Estimates for ideal, clean interfaces

estimated r2SCAN+rVV10 run on film of LaZn(110) on tetragonal HfO2(101) (remark: this method failed a lab check: work of separation) finished: ideal work of separation (W_sep) = 1.4 J m⁻²
estimated r2SCAN+rVV10 run on film of Hf3Ge2(111) on Ta2GaC(0001) finished: ideal work of separation (W_sep) = 4.1 J m⁻²
estimated r2SCAN+rVV10 run on film of TiRu(110) on CuS(0001) finished: ideal work of separation (W_sep) = 3.4 J m⁻²
estimated r2SCAN+rVV10 run on P4/nmm Bi2OS2(001) on R-3m Ba3P2O8(0001) finished: ideal work of separation (W_sep) = 0.4 J m⁻²
estimated r2SCAN+rVV10 run on film of TmAu(110) on Ca(110) finished: ideal work of separation (W_sep) = 1.6 J m⁻²
estimated r2SCAN+rVV10 run on film of Ag(110) on ScGe2(021) finished: ideal work of separation (W_sep) = 1.9 J m⁻²
estimated r2SCAN+rVV10 run on film of CdSnAs2(100) on Cu2CdSiTe4(001) finished: ideal work of separation (W_sep) = 0.6 J m⁻²
estimated r2SCAN+rVV10 run on film of LaMg(110) on K3Sb(10-10) (remark: this method failed a lab check: work of separation) finished: ideal work of separation (W_sep) = 0.6 J m⁻²
estimated r2SCAN+rVV10 run on film of tetragonal MoO2(100) on Ta3N5(001) (remark: this method failed a lab check: work of separation) finished: ideal work of separation (W_sep) = 1.3 J m⁻²
estimated r2SCAN+rVV10 run on Fm-3m Cu(111) on P-31c Ti3O(0001) finished: ideal work of separation (W_sep) = 4.1 J m⁻²
estimated r2SCAN+rVV10 run on film of Zr5Si3(10-10) on PrBr3(10-11) (remark: this method failed a lab check: work of separation) finished: ideal work of separation (W_sep) = 1.5 J m⁻²
estimated r2SCAN+rVV10 run on film of Ru5Si3(100) on Sc2C(0001) finished: ideal work of separation (W_sep) = 3.9 J m⁻²
estimated r2SCAN+rVV10 run on Im-3m Cr(100) on P6/mmm YSi2(10-11) finished: ideal work of separation (W_sep) = 2.6 J m⁻²
estimated r2SCAN+rVV10 run on film of Ag2F(01-11) on TaN(10-10) [P-6m2] finished: ideal work of separation (W_sep) = 1.4 J m⁻²
estimated r2SCAN+rVV10 run on Pd(111) deposited on PbO(001) (remark: this method failed a lab check: a work of adhesion's change between two substrates) finished: separation work = 1.3 J m⁻²
estimated r2SCAN+rVV10 run on film of WN(0001) on SrAu2O4(110) (remark: this method failed a lab check: work of separation) finished: ideal work of separation (W_sep) = 4.7 J m⁻²
estimated r2SCAN+rVV10 run on I-42d SiO2(110) on P4/nmm LiOH(001) finished: ideal work of separation (W_sep) = 2.1 J m⁻²
estimated r2SCAN+rVV10 run on film of CuInS2(110) on NaCl(110) finished: ideal work of separation (W_sep) = 0.7 J m⁻²
estimated r2SCAN+rVV10 run on I41/amd YSi2(001) on R-3m NaYS2(10-14) (remark: this method failed a lab check: work of separation) finished: ideal work of separation (W_sep) = 0.8 J m⁻²
estimated r2SCAN+rVV10 run on Fm-3m ScSb(100) on Fd-3m ZrMo2(100) finished: ideal work of separation (W_sep) = 2.3 J m⁻²
estimated r2SCAN+rVV10 run on P6/mmm YSi2(10-11) on Pnnm InS(010) (remark: this method failed a lab check: work of separation) finished: ideal work of separation (W_sep) = 1 J m⁻²
estimated r2SCAN+rVV10 run on film of MgF2(100) on Ca2Si(100) finished: ideal work of separation (W_sep) = 0.6 J m⁻²
estimated r2SCAN+rVV10 run on film of AlInN2(100) [wurtzite (11-20)] on SrCN2(01-12) finished: ideal work of separation (W_sep) = 1 J m⁻²
estimated r2SCAN+rVV10 run on P-3m1 HfS2(0001) on P-3m1 Ac2O3(0001) finished: ideal work of separation (W_sep) = 1 J m⁻²